compound, space group, theory, high-frequency polarizability α∞ [Å³ per formula unit]
GaO₇SbY₂, "Imma, #74", ML-DFT-HSE06, 15.3
Mg2NiNb2O8, C2/c, ML-DFT-HSE06, 17.1
LiMn(CO3)F, Pm, ML-r²SCAN+U and HSE06, 6.20
C4H8MoNaO4, C2/c, ML-DFT-HSE06, 15.9
gadolinium pyrogermanate, "C2/m, #12", ML-DFT-HSE06, 16.2
La4Sb2S3, C2/m, ML-r²SCAN and r²SCAN+rVV10, 47.1
Al₂CCa₃O₁₂Sn₂, "P-1, #2", ML-DFT-HSE06, 24.8
Rb₄Se₄Si, "Cc, #9", ML-DFT-HSE06, 33.9